Machine-learning estimates (not first-principles results).

## skutterudite CeOs4P12
ML-r2SCAN meta-GGA results
electron band mass: 5.8 m0

## ordered WSe0.5S1.5 (space group Pm), As_{W}
ML-r2SCAN+rVV10 with HSE06 band edges results
remark: further charges may be stable
(0/-) thermodynamic transition level above the valence band edge: 0.52 eV

## Co9 Mo2 Zr1 (space group R-3m)
ML-r2SCAN meta-GGA results
ΔE_f: 0.05 eV atom⁻¹

## amorphous Co64B20Y16
ML-r2SCAN meta-GGA results
remark: a learned potential made the glass; the modulus is about 15% above a fully relaxed glass's
Young's modulus E: 122 GPa